Surrogate-model predictions for real and hypothetical materials (not simulated directly):

Hf5Pt3 (P4/mmm, no. 123); ML-r²SCAN; S-wave velocity VS 1.92 km s⁻¹
EuAlNi2Ge2Au (Ima2, no. 46); ML-r²SCAN; S-wave velocity VS 2.38 km s⁻¹
YTiGa3FeAu4 (Cm); ML-r²SCAN; S-wave velocity VS 1.80 km s⁻¹
Cr2Co2C (R-3m); ML-r²SCAN; S-wave velocity VS 4.00 km s⁻¹
CaPd3Cu2 (P6/mmm, no. 191); ML-r²SCAN; S-wave velocity VS 2.54 km s⁻¹
Ca3Ga2Cu2P4 (P-3m1, no. 164); ML-r²SCAN; S-wave velocity VS 3.52 km s⁻¹
Ba7Pr2Al8P4Rh2 (Pc, no. 7); ML-r²SCAN; S-wave velocity VS 2.30 km s⁻¹
La6Y6Ga22Ge3Pt6 (I-42m, no. 121); ML-r²SCAN; S-wave velocity VS 2.52 km s⁻¹
V2Zr (C2/m, no. 12); ML-r²SCAN; S-wave velocity VS 2.50 km s⁻¹
LaThBi (Cmcm, no. 63); ML-r²SCAN; S-wave velocity VS 1.78 km s⁻¹
LiTaO2 (C2/m); ML-r2SCAN+rVV10; S-wave velocity VS 3.09 km s⁻¹
Tm2Ni21H6 (Fm-3m, no. 225); ML-r²SCAN; S-wave velocity VS 2.84 km s⁻¹